Estimated by a model fitted to DFT

Calculations on Zr2InN(0001) [P63/mmc] on an AlB2(0001) [P6/mmm] substrate with ML-r2SCAN+rVV10 yield an interfacial work of separation of 4.97 J/m². Calculations on R-3 Mo3Te4(10-11) on I4/mcm Ir3Si(101) with ML-r2SCAN+rVV10 yield an interfacial work of separation of 1.77 J/m². Calculations on ScNi2(100) [Fd-3m] on a Nd2O2S(0001) [P-3m1] substrate with ML-r2SCAN+rVV10 (remark: this method failed a lab check: work of separation) yield an interfacial work of separation of 1.81 J/m². Calculations on TmTl(110) [Pm-3m] on a CdSe(100) [F-43m] substrate with ML-r2SCAN+rVV10 (remark: this method failed a lab check: work of separation) yield an interfacial work of separation of 1.4 J/m². Calculations on the BiOCl(001) (matlockite structure)/Be(0001) interface with ML-r2SCAN+rVV10 (remark: this method failed a lab check: a work of adhesion's change between two substrates) yield an interfacial work of separation of 0.21 J/m². Calculations on Ni(100) [Fm-3m] on a TiSi2(001) [Cmcm] substrate with ML-r2SCAN+rVV10 yield an interfacial work of separation of 4.52 J/m². Calculations on SiO2(001) [P41212] on a SrY2O4(001) [Pnma] substrate with ML-r2SCAN+rVV10 yield an interfacial work of separation of 2.34 J/m². With ML-r2SCAN+rVV10, we obtain for I41md TaAs(103) on I41/amd Mo2N(100) an interfacial work of separation of 2.71 J/m².